Estimates from a network trained on simulations for known or invented materials:

ML-r²SCAN+rVV10 gives K6La4S25 in P2_12_12_1 an energy spacing of the two uppermost valence bands of 0.00 eV. ML-r2SCAN gives Sr2Ca6Ti12Fe6Au23 in P-4m2 a transport spin polarisation of 11 %. ML-r2SCAN gives Ti4InB2P in P-6m2 an imaginary dielectric function ε2(633 nm) of 19. ML-r2SCAN gives Hf3Ga4Cu11Pt18 in Pm-3n a universal anisotropic index of 0.6.